Compound & Method & Remark & Result \\
\hline
amorphous Si55Ti45 oxide & ML-HSE06 hybrid DFT & a learned potential made the glass & estimated Eg (with band tails) 4.53 eV \\
amorphous Al2O3–Ta2O5–SiO2 (62.8 mol% Al2O3, 14.2 mol% Ta2O5, 23 mol% SiO2) & ML-r2SCAN meta-GGA & a learned potential made the glass & estimated Eg (with band tails) 3.97 eV \\
amorphous Si74Al22Sc4 oxide & ML-HSE06 hybrid DFT & a learned potential made the glass & estimated Eg (with band tails) 5.89 eV \\
amorphous MgO–Al2O3 (83.7 mol% MgO, 16.3 mol% Al2O3) & ML-HSE06 hybrid DFT & a learned potential made the glass & estimated Eg (with band tails) 4.48 eV \\
amorphous Si0.49Y0.46Ti0.05O1.4N0.25 & ML-r2SCAN meta-GGA & a learned potential made the glass & estimated Eg (with band tails) 3.00 eV \\
amorphous Si20As21Se22S37 (at.%) & ML-r2SCAN+D3 & a learned potential made the glass & estimated band gap Eg excluding band-tail states 2.26 eV \\
amorphous Ge16As8Te65Se11 & ML-r2SCAN+D3 & a learned potential made the glass & estimated band gap Eg excluding band-tail states 1.03 eV \\
amorphous Si13As10Te77 (at.%) & ML-r2SCAN+D3 & a learned potential made the glass & estimated band gap Eg excluding band-tail states 1.04 eV \\
amorphous As25Sb13Ge11Te23S28 & ML-r2SCAN+D3 & a learned potential made the glass & estimated band gap Eg excluding band-tail states 1.37 eV \\
amorphous Sb28As18Te34Se20 & ML-r2SCAN+D3 & a learned potential made the glass & estimated band gap Eg excluding band-tail states 1.12 eV \\
amorphous Y0.53Si0.34Ti0.13O1.33N0.27 & ML-r2SCAN meta-GGA & a learned potential made the glass & estimated Eg (with band tails) 2.84 eV \\
amorphous Si0.66Sr0.21Sc0.13O1.05N0.45 & ML-HSE06 hybrid DFT & a learned potential made the glass & estimated Eg (with band tails) 4.36 eV \\
amorphous Si0.83Ta0.17O1.79N0.2 & ML-r2SCAN meta-GGA & a learned potential made the glass & estimated Eg (with band tails) 2.98 eV \\
amorphous Si5As16Te79 (at.%) & ML-HSE06 hybrid DFT & a learned potential made the glass & estimated band gap Eg excluding band-tail states 1.26 eV \\
amorphous Sr60As40 oxynitride with 7% N & ML-r2SCAN meta-GGA & a learned potential made the glass & estimated Eg (with band tails) 3.19 eV \\
amorphous Sb72Al24Sr4 oxide & ML-HSE06 hybrid DFT & a learned potential made the glass & estimated Eg (with band tails) 3.69 eV \\
amorphous Ge34Si23Se43 (at.%) & ML-HSE06 hybrid DFT & a learned potential made the glass & estimated band gap Eg excluding band-tail states 1.87 eV \\
amorphous Si0.52La0.34Y0.14O1.09N0.45 & ML-HSE06 hybrid DFT & a learned potential made the glass & estimated Eg (with band tails) 4.29 eV \\
amorphous As58Si11Se31 & ML-HSE06 hybrid DFT & a learned potential made the glass & estimated band gap Eg excluding band-tail states 1.99 eV \\
amorphous La50Ga43Ta7 oxide & ML-r2SCAN meta-GGA & a learned potential made the glass & estimated Eg (with band tails) 3.84 eV \\
amorphous SiO2–Y2O3 (91.3 mol% SiO2, 8.7 mol% Y2O3) & ML-HSE06 hybrid DFT & a learned potential made the glass & estimated Eg (with band tails) 6.01 eV \\
amorphous Ga4Ge10Te80Se6 (at.%) & ML-r2SCAN+D3 & a learned potential made the glass & estimated band gap Eg excluding band-tail states 0.94 eV \\
amorphous SiO2–La2O3–Al2O3 (75.8 mol% SiO2, 16.8 mol% La2O3, 7.5 mol% Al2O3) & ML-HSE06 hybrid DFT & a learned potential made the glass & estimated Eg (with band tails) 5.76 eV \\
amorphous SiO2–Sc2O3–Ta2O5 (85.1 mol% SiO2, 11.5 mol% Sc2O3, 3.4 mol% Ta2O5) & ML-HSE06 hybrid DFT & a learned potential made the glass & estimated Eg (with band tails) 5.57 eV \\